ScIr2(SO4)4 (C2/m, No. 12), absolute temperature 300 K
functional: ML-DFT-r2SCAN
phonon thermal diffusivity: 0.9 mm²/s

ordered CaTe0.5Se0.5 (R-3m, No. 166), absolute temperature 300 K
functional: ML-r2SCAN+rVV10
phonon thermal diffusivity: 5 mm²/s

Be2SnGeAs4 (P-421c, No. 114), absolute temperature 300 K
functional: ML-r2SCAN+rVV10
phonon thermal diffusivity: 20 mm²/s

Mg3ZnHg4O8 (Cm, No. 8), absolute temperature 300 K
functional: ML-DFT-r2SCAN
phonon thermal diffusivity: 2.5 mm²/s

MgNi2SeO6 (P21/c, No. 14), absolute temperature 300 K
functional: ML-r2SCAN+U
phonon thermal diffusivity: 1.5 mm²/s

Sc3CoO6 (R-3), at 300 K
functional: ML-DFT-r2SCAN
phonon thermal diffusivity: 7 mm²/s

ScInCr2O6 (R3, No. 146), absolute temperature 300 K
functional: ML-r2SCAN+U
phonon thermal diffusivity: 5 mm²/s

Ti3W(PO4)6 (R3), at 300 K
functional: ML-DFT-r2SCAN
phonon thermal diffusivity: 0.6 mm²/s

Th2N2Po (I4/mmm, No. 139), absolute temperature 300 K
functional: ML-DFT-r2SCAN
phonon thermal diffusivity: 6 mm²/s

TbMoO4Br (C2/m), at 300 K
functional: ML-DFT-r2SCAN
phonon thermal diffusivity: 0.8 mm²/s

Ca2CuScO6 (P21/c), at 300 K
functional: ML-DFT-r2SCAN
phonon thermal diffusivity: 2.0 mm²/s

NaMo2O4 (C2/c), at 300 K
functional: ML-r2SCAN+U
phonon thermal diffusivity: 2.5 mm²/s

AgCuAl2S4 (I-4, No. 82), absolute temperature 300 K
functional: ML-DFT-r2SCAN
phonon thermal diffusivity: 1.3 mm²/s

CaMgCrSbO6 (P21/m), at 300 K
functional: ML-r2SCAN+U
phonon thermal diffusivity: 2.1 mm²/s

SiOs2O6 (Pbcn), at 300 K
functional: ML-r2SCAN+U
phonon thermal diffusivity: 7 mm²/s

Cu2CdBiSeS3 (Cm, No. 8), absolute temperature 300 K
functional: ML-DFT-r2SCAN
phonon thermal diffusivity: 1.2 mm²/s